ML-r²SCAN+rVV10 gives CeLiCsCl6 [P-31c, no. 163] an electron band mass of 48 m_e. ML-r²SCAN+U predicts that Fe8Li5Si7Te4O36 [P1, no. 1] has an electron band mass of 10.0 m_e. ML-DFT-r2SCAN gives NbTa3Mg2S8 [Cmc21, no. 36] an electron band mass of 0.83 m_e. ML-DFT-r2SCAN predicts that EuBSe3O12 [C2/c] has an electron band mass of 28 m_e. ML-r²SCAN+rVV10 gives Na2H2P2O6·6H2O [C2/c] an electron band mass of 0.73 m_e. ML-r²SCAN+rVV10 predicts that RaSe [Cmcm, no. 63] has an electron band mass of 0.41 m_e. ML-r²SCAN+rVV10 predicts that Na3Li2Ga5Te5Se5 [P-1] has an electron band mass of 0.39 m_e. ML-DFT-r2SCAN predicts that Te6Au5S4F55 [P-1] has an electron band mass of 14.1 m_e. ML-r²SCAN+rVV10 gives AgYTeSe [Cmm2, no. 35] an electron band mass of 0.54 m_e. ML-r²SCAN+rVV10 gives N12Sn8S4 [P-1, no. 2] an electron band mass of 0.46 m_e. ML-r²SCAN+rVV10 gives KAgCeBr6 [P-31c] an electron band mass of 48 m_e. ML-DFT-r2SCAN gives K2PrZr(PO4)3 [Cc] an electron band mass of 6.0 m_e.